# Output of a DFT surrogate

film of HfIr3(100) on tetragonal BaTiO3(110), coincidence cell 2
functional: ML-r2SCAN+rVV10
remark: this method failed a lab check
ideal work of separation (W_sep): 2.20 J m⁻²

film of YB12(100) on CuInS2(110)
functional: ML-r2SCAN+rVV10
remark: this method failed a lab check
ideal work of separation (W_sep): 1.55 J m⁻²

film of KDyS2(10-11) on Lu2WO6(100)
functional: ML-r2SCAN+rVV10
remark: this method failed a lab check
ideal work of separation (W_sep): 1.09 J m⁻²

film of Ta2O5(100) on BaWO4(101)
functional: ML-r2SCAN+rVV10
remark: this method failed a lab check
ideal work of separation (W_sep): 0.75 J m⁻²

film of MgO2H2(0001) on ZnO(0001)B, coincidence cell 2
functional: ML-r2SCAN+rVV10
remark: this method failed a lab check
ideal work of separation (W_sep): 1.06 J m⁻²

P-3m1 BaMg2Sb2(10-11) on R-3c Ga2O3(01-12)
functional: ML-r2SCAN+rVV10
remark: this method failed a lab check
ideal work of separation (W_sep): 1.16 J m⁻²

film of TmIn3(100) on BaSnF6(01-12)
functional: ML-r2SCAN+rVV10
remark: this method failed a lab check
ideal work of separation (W_sep): 1.74 J m⁻²

film of Pd3B(001) on Ni2Ge(101)
functional: ML-r2SCAN+rVV10
remark: this method failed a lab check
ideal work of separation (W_sep): 3.26 J m⁻²

film of Ag2O(100) on cubic LaAlO3(110)
functional: ML-r2SCAN+rVV10
remark: this method failed a lab check
ideal work of separation (W_sep): 1.44 J m⁻²

film of MgBr2(0001) on cubic HfO2(110)
functional: ML-r2SCAN+rVV10
remark: this method failed a lab check
ideal work of separation (W_sep): 0.33 J m⁻²

Pbcm CaNb2O4(100) on I-4 Cu2ZnSnS4(100)
functional: ML-r2SCAN+rVV10
remark: this method failed a lab check
ideal work of separation (W_sep): 1.40 J m⁻²

film of SiSe2(110) on SrGa4O7(110)
functional: ML-r2SCAN+rVV10
remark: this method failed a lab check
ideal work of separation (W_sep): 0.35 J m⁻²

film of ThNi2(0001) on Ca2GeO4(101)
functional: ML-r2SCAN+rVV10
remark: this method failed a lab check
ideal work of separation (W_sep): 1.47 J m⁻²

film of BaSrTi2O6(110) [perovskite (100)] on rhombohedral InSe(0001)
functional: ML-r2SCAN+rVV10
remark: this method failed a lab check
ideal work of separation (W_sep): 0.37 J m⁻²

film of La2TiO5(100) on AgInTe2(110)
functional: ML-r2SCAN+rVV10
remark: this method failed a lab check
ideal work of separation (W_sep): 0.76 J m⁻²

Pm-3m CoAl(100) on P2/c GdTaO4(010)
functional: ML-r2SCAN+rVV10
remark: this method failed a lab check
ideal work of separation (W_sep): 1.92 J m⁻²